Predictions of a model fitted to DFT for possibly hypothetical materials (not simulated directly)

When BaCeCl5 in C2/c is calculated with ML-r2SCAN+U+rVV10, the effective mass of a hole (m*h) is 42 m_0.

We ran ML-r2SCAN on Be₃TeO₄I₂ in Amm2, No. 38 and found that its effective mass of a hole (m*h) is 0.7 m_0.

When C₃₅H₃₈O₅ in P1, No. 1 is calculated with ML-r2SCAN, the effective mass of a hole (m*h) is 17 m_0.

We ran ML-r2SCAN+rVV10 on C₁₂H₁₀N₂PtIn₂ in C2/c, No. 15 and found that its effective mass of a hole (m*h) is 3.1 m_0.

When B15H10Cl4N2 in P-1 is calculated with ML-r2SCAN+rVV10, the effective mass of a hole (m*h) is 8 m_0.

We ran ML-r2SCAN+rVV10 on BiAl₂S₄ in I4/m, No. 87 and found that its effective mass of a hole (m*h) is 2.6 m_0.

We ran ML-r2SCAN+U+rVV10 on RbZnBr₃ in P6₃/mmc, No. 194 and found that its effective mass of a hole (m*h) is 1.6 m_0.

When RaIn2F8 in C2/m is calculated with ML-r2SCAN, the effective mass of a hole (m*h) is 6 m_0.

We ran ML-r2SCAN+U on K2V2MoBr2F12 in C2/m and found that its effective mass of a hole (m*h) is 12 m_0.

We ran ML-r2SCAN on AgCu₈B₈C₃₁N₃₂ in Cm, No. 8 and found that its effective mass of a hole (m*h) is 7 m_0.

We ran ML-r2SCAN on YTa₃Sb₂Ru₃ in P1̄, No. 2 and found that its effective mass of a hole (m*h) is 1.0 m_0.

When Li₆Si₅Ni₄Hg₅P₂₀ in C2, No. 5 is calculated with ML-HSE06 with spin-orbit coupling where it matters, averaged at 300 K, over all directions, the average hole effective mass (HSE06) is 0.6 m_0.

We ran ML-r2SCAN+U on Sr₂GaSbO₆ in I4/mmm, No. 139 and found that its effective mass of a hole (m*h) is 1.7 m_0.

When C9H14Br2O2S in P1 is calculated with ML-r2SCAN+rVV10, the effective mass of a hole (m*h) is 9 m_0.

When BaDy2Te4 in Pnma is calculated with ML-r2SCAN+rVV10, the effective mass of a hole (m*h) is 0.5 m_0.

When CsNiCoF₆ in Imma, No. 74 is calculated with ML-r2SCAN+U, the effective mass of a hole (m*h) is 4 m_0.

When Hg₂La₂CoW₂O₁₂ in Amm2, No. 38 is calculated with ML-r2SCAN+U, the effective mass of a hole (m*h) is 6 m_0.

When C₁₂H₂₄CaCl₂N₆O₇ in C2, No. 5 is calculated with ML-r2SCAN+rVV10, the effective mass of a hole (m*h) is 10 m_0.

When Ba₂Sb₂O₂Se₃ in C2/m, No. 12 is calculated with ML-r2SCAN+rVV10, the effective mass of a hole (m*h) is 0.4 m_0.

We ran ML-r2SCAN+U on MnLaF₅ in C2/c, No. 15 and found that its effective mass of a hole (m*h) is 15 m_0.

When In₂Nb₆VBr₁₈ in R3̄, No. 148 is calculated with ML-r2SCAN+U, the effective mass of a hole (m*h) is 4 m_0.

We ran ML-r2SCAN on ZnH₂Se₂O₈ in P2₁3, No. 198 and found that its effective mass of a hole (m*h) is 17 m_0.

When CdSb₂I₂Cl₆ in C2/m, No. 12 is calculated with ML-r2SCAN+U+rVV10, the effective mass of a hole (m*h) is 1.6 m_0.

We ran ML-r2SCAN on MgZnPN₃ in P4/mbm, No. 127 and found that its effective mass of a hole (m*h) is 1.0 m_0.